- Cu3VS4 in P-43m, neutral Cu vacancy defect, Cu-rich: ML-r2SCAN formation energy 1.17 eV
- Cu(001) in contact with ThO2(110): ML-r2SCAN+rVV10 (remark: this method failed a lab check) reversible work per unit area to separate the interface into two free surfaces 1.06 J/m2
- Ba5Ta3I2N7O12 in R3: ML-r2SCAN+U and HSE06 static dielectric constant 18.1
- junction between In0.1875Al0.25Ga0.5625As and InAsP (P fraction 0.8125) grown on InP(001): ML-HSE06+SOC (remark: this method failed a lab check) CBO (InAs0.1875P0.8125 − In0.1875Al0.25Ga0.5625As) -0.15 eV
- Co(0001) in contact with CdF2(110): ML-r2SCAN+rVV10 with HSE06 band edges n-type Schottky barrier 0.65 eV
- amorphous Sr0.7Al0.3O1.15 on Ge: ML-r2SCAN with hybrid band edges (remark: a learned potential made the glass; this method failed a lab check) CBO (Sr0.7Al0.3O1.15 − Ge) 2.31 eV
- Cs2Hg(CO3)2 in C2/m: ML-r2SCAN E_f -1.50 eV atom⁻¹
- junction between NaSbO3 and AgTa0.25Nb0.75O3 grown on BaTi0.75Ge0.25O3(001): an ML model of a dielectric-dependent hybrid+SOC (remark: this method failed a lab check) CBO (AgTa0.25Nb0.75O3 − NaSbO3) 0.80 eV
- ZrTa2B6 (0001) in P6/mmm: ML-r2SCAN surface energy γ 3.03 J/m2
- amorphous B63Ta27Ti10 oxide: ML-r2SCAN+rVV10 (remark: a learned potential made the glass) elastic modulus 57 GPa
- Sc3CrS6 in R-3: ML-r2SCAN+rVV10 elastic shear modulus 42.2 GPa
- Cs9ZrTl3Se7O25 in Cm, interstitial Tl: ML-r2SCAN with HSE06 band edges (remark: further charges may be stable) donor level (+/0) above Ev 2.87 eV
- junction between GaAsP (P fraction 0.375) and Zn0.25Mg0.75S0.875Te0.125 grown on In0.5Al0.5As(001): ML-HSE06+SOC (remark: this method failed a lab check) VBO (GaAs0.625P0.375 − Zn0.25Mg0.75S0.875Te0.125) 1.37 eV
- omega-Hf, Ge as a dilute alloying solute: ML-r2SCAN ΔH_sol (elemental solute reference) -0.61 eV
- MgCa2Pd3 (20-25) in R-3m: ML-r2SCAN E_vac − EF 3.04 eV
- Hf2TiTe2 (103) in I4/mmm: ML-r2SCAN E_vac − EF 3.86 eV
- Al2O3-GeO2 glass (38.7 mol% GeO2, balance Al2O3): ML-r2SCAN+rVV10 (remark: a learned potential made the glass) ΔEf -2.80 eV atom⁻¹
- HgIn4As4Se in R3m, Li incorporated on the Hg sublattice: ML-r2SCAN+rVV10 with HSE06 band edges (remark: further charges may be stable) acceptor level (0/−) above Ev 0.01 eV
- hexagonal MnAs(10-10)/orthorhombic Sr2Ta2O7(010) interface: ML-r2SCAN+rVV10 with HSE06 band edges (remark: this method failed a lab check) n-type Schottky barrier 0.78 eV
- SnMo2O8 in C2/m: ML-HSEsol predicted bandgap 4.44 eV
- trigonal PtSe2(0001)/perovskite CaSnO3(100) interface: ML-r2SCAN+rVV10 with HSE06 band edges (remark: this method failed a lab check) n-type Schottky barrier 1.27 eV
- Li4Cd3Te5 in R3m: ML-r2SCAN average electron effective mass 0.175 m₀
- junction between CaTiO3 and PbTiO3 grown on SrTiO3(001): an ML model of a dielectric-dependent hybrid+SOC (remark: this method failed a lab check) VBO (CaTiO3 − PbTiO3) -1.19 eV
- Li6InFeH6F6 in P2/m: ML-r2SCAN+rVV10, averaged at 300 K average effective mass of holes 4.5 m₀
- ordered GaAs0.5P0.5 (001) in P-4m2, from the bulk band edges: ML-r2SCAN E_vac − E_VBM 4.94 eV
- BaMgO2 in Cmcm, N incorporated on the O sublattice: ML-HSE06 (remark: further charges may be stable) acceptor level (0/−) above Ev 2.53 eV
- YInSe2 in P42/m: ML-r2SCAN ε∞ (r2SCAN) 8.8
- Cu3Mg2SbO6 in R-3c, Cu migration by the vacancy mechanism, charge: 2, path: the easiest: ML-r2SCAN+rVV10 on a learned potential's paths migration barrier 1.01 eV
- ordered MgAlIn0.5Ga0.5S4 in P-1: ML-r2SCAN predicted bandgap 2.47 eV
- MgNiSn (110) in F-43m: ML-r2SCAN E_vac − EF 4.17 eV
- Cd on amorphous Al2O3 with 4.5 O/nm² between them: ML-r2SCAN (remark: a learned potential made the glass; this method failed a lab check) Φm,eff 5.02 eV
- Li2U3CrO8 in C2/m: ML-r2SCAN+U average electron effective mass 3.6 m₀